A fitted model's guesses for real and hypothetical materials (not first-principles results).

ML-r²SCAN run on tetragonal intermetallic Sr2Sn [#123] finished: reflectivity at the dip wavelength = 38.2 %
ML-r²SCAN run on tetragonal intermetallic Nb2NiZn [#123] finished: reflectivity at the dip wavelength = 49.4 %
ML-r2SCAN+rVV10 run on NiHfSb2 [R3m] finished: reflectivity at the dip wavelength = 40.4 %
ML-r²SCAN run on hexagonal GeLa4Pd4 [#194] finished: reflectivity at the dip wavelength = 40.9 %
ML-r2SCAN+rVV10 run on tetragonal intermetallic Sc4MgIn3 [#139] finished: reflectivity at the dip wavelength = 46.9 %
ML-r²SCAN run on tetragonal Na2Ca2Ta3O10 (sodium calcium tantalum oxide) [#139] finished: reflectivity at the dip wavelength = 3.0 %
ML-r²SCAN run on tetragonal intermetallic HfAu4Al5 [#123] finished: reflectivity at the dip wavelength = 57.9 %
ML-r2SCAN+rVV10 run on tetragonal AlSi2Bi [#139] finished: reflectivity at the dip wavelength = 54.3 %
ML-r²SCAN run on orthorhombic Pd4Ni4In2Al2NbZr3 [#38] finished: reflectivity at the dip wavelength = 50.8 %
ML-r²SCAN run on monoclinic intermetallic Hf4NiMo [#12] finished: reflectivity at the dip wavelength = 49.1 %
ML-r²SCAN run on tetragonal BaMgSi6 (barium magnesium silicide) [#123] finished: reflectivity at the dip wavelength = 45.8 %
ML-r²SCAN run on orthorhombic intermetallic LaSc4GaPd5 [#20] finished: reflectivity at the dip wavelength = 34.7 %
ML-r²SCAN run on K2NaMn4Ga6Au4 [Amm2] finished: reflectivity at the dip wavelength = 48.4 %
ML-r²SCAN run on monoclinic intermetallic Ba4Ca9Sc3Ni4 [#8] finished: reflectivity at the dip wavelength = 48.7 %
ML-r²SCAN run on HfTa4Nb [P-3m1] finished: reflectivity at the dip wavelength = 34.9 %
ML-r²SCAN run on orthorhombic intermetallic La2Rh3 [#64] finished: reflectivity at the dip wavelength = 53.2 %
ML-r²SCAN run on monoclinic intermetallic Ba3LaIr [#12] finished: reflectivity at the dip wavelength = 38.4 %
ML-r²SCAN run on monoclinic intermetallic Sc6V15Pd4W5 [#12] finished: reflectivity at the dip wavelength = 52.0 %
ML-r²SCAN run on orthorhombic intermetallic SrPd2Y2Au [#65] finished: reflectivity at the dip wavelength = 38.1 %
ML-r²SCAN run on YAl5 [P6/mmm] finished: reflectivity at the dip wavelength = 68.3 %
ML-r²SCAN run on GdTi2Al3 [P6/mmm] finished: reflectivity at the dip wavelength = 46.1 %
ML-r²SCAN run on monoclinic intermetallic Cr3Ni3Pd [#8] finished: reflectivity at the dip wavelength = 55.8 %
ML-r²SCAN run on tetragonal intermetallic TaZn2Al4 [#139] finished: reflectivity at the dip wavelength = 46.4 %
ML-r²SCAN run on tetragonal intermetallic MgHf2Ir3 [#123] finished: reflectivity at the dip wavelength = 40.0 %
ML-r²SCAN run on orthorhombic intermetallic Ba3Pd4Ga4 [#71] finished: reflectivity at the dip wavelength = 40.5 %
ML-r²SCAN run on tetragonal BaNiAgSb2 (barium nickel silver antimonide) [#119] finished: reflectivity at the dip wavelength = 36.5 %
ML-r²SCAN run on tetragonal intermetallic La2BiGa2 [#127] finished: reflectivity at the dip wavelength = 49.4 %
ML-r²SCAN run on Ba4Ca3Ru2 [C2/m] finished: reflectivity at the dip wavelength = 45.4 %
ML-r²SCAN run on Hf2Pd3Au [P4mm] finished: reflectivity at the dip wavelength = 31.1 %
ML-r²SCAN run on orthorhombic TiAsSe [#71] finished: reflectivity at the dip wavelength = 47.1 %
ML-r²SCAN run on monoclinic Sc6CSe3S2 [#12] finished: reflectivity at the dip wavelength = 18.8 %
ML-r²SCAN run on Y3NiGa3Sn2 [P-62m] finished: reflectivity at the dip wavelength = 49.4 %